The (11-20) face of Ga5Ir2 (R-3m) was studied in ML-RPBE, where its RPBE ΔE_ads(*S) equals -0.9 eV.
NbCo2AgP2O10 (Pm) was studied in ML-HSE06, where its estimated bandgap equals 3.5 eV.
V2ZnCuIr2Rh2 (P21/m) was studied in ML-r2SCAN, where its plasma energy ħω_p equals 2.8 eV.
Within ML-r2SCAN+rVV10, the Ta2C (01−11) (anti-CdI2 type)–Al (111) interface (remark: this method failed a lab check) is found to have an ideal work of separation of 3.0 J/m².
MgSn3N4 (P212121) was studied in ML-HSE06, where its estimated bandgap equals 1.6 eV.
Within ML-r2SCAN, a dilute Pd solute in Mn (Im-3m) is found to have an enthalpy of solution from the pure element of -0.6 eV.
A dilute Ag solute in Al (Fm-3m) was studied in ML-r2SCAN, where its enthalpy of solution from the pure element equals 0.2 eV.
a ZnGeN2 (100) [Pna21]/HfO2 (111) [Fm-3m] stack, lattice match 2 was studied in ML-r2SCAN+rVV10 with HSE06 band edges, where its ΔE_v (ZnGeN2 relative to HfO2) equals 1.4 eV.
Within an ML model of a dielectric-dependent hybrid + SOC, the KNbO3/SrZrO3 heterojunction on SrSnO3(001) (remark: this method failed a lab check) is found to have a ΔE_v (KNbO3 relative to SrZrO3) of 0.6 eV.
ordered Al0.8In1.2Pt3 (Pnma) was studied in ML-r2SCAN, where its bulk elastic modulus equals 174 GPa.
MoSn16Ge15Si31As (P1) was studied in ML-r2SCAN (remark: without LO-TO splitting), where its highest Γ-point phonon frequency equals 426 cm-1.
amorphous Fe49Mo12B23N16 (at.%) was studied in ML-r2SCAN (remark: a learned potential made the glass), where its ρ equals 7.2 g cm⁻³.
Within ML-r2SCAN+rVV10 with HSE06 band edges, the Nb2O5 (111) (B-type pentoxide type)–Ce (001) interface is found to have an electron barrier height of 0.3 eV.
Pm-3m TbZn(110) on P-3m1 Nd2O3(0001) was studied in ML-r2SCAN+rVV10 with HSE06 band edges (remark: this method failed a lab check; 4f levels left out), where its electron barrier height equals 1.1 eV.
Ti on Si's site in La2Si7TeN6O7 (Cc) was studied in ML-r2SCAN with HSE06 band edges (remark: further charges may be stable), where its (0/-) defect level above the top of the valence band equals 3.1 eV.
A selenium-site vacancy (V_Se) in AgNaSe (Cmcm) was studied in ML-DD-RSH-CAM (remark: further charges may be stable), where its (+/0) defect level above the top of the valence band equals 0.9 eV.
The (0001) face of MgSc2Zr2C5 (R3m) was studied in ML-PBEsol, where its surface formation energy equals 1.2 J/m².
Within ML-r2SCAN, a dilute Ga solute in W (Im-3m) is found to have an enthalpy of solution from the pure element of 0.7 eV.
Ta9Co4Ge6 (P21) was studied in ML-r2SCAN+rVV10, where its formation energy equals -0.4 eV atom⁻¹.
Within ML-r2SCAN, V2W3UO17 (P-1) is found to have an estimated bandgap of 2.0 eV.
Within ML-r2SCAN, ReAu on a-SiO2 (remark: a learned potential made the glass; this method failed a lab check) is found to have an effective work function of the metal on the dielectric of 4.5 eV.
The (110) face of In8PdCl6 (P4/mmm) was studied in ML-r2SCAN+rVV10, where its surface formation energy equals 0.3 J/m².
Within ML-r2SCAN, VIn3Sn3MoO12 (P1) (remark: without LO-TO splitting) is found to have a highest Γ-point phonon frequency of 738 cm-1.
Pb in Ag at 750 K was studied in ML-r2SCAN, where its free energy of solute segregation to grain boundaries equals -0.3 eV.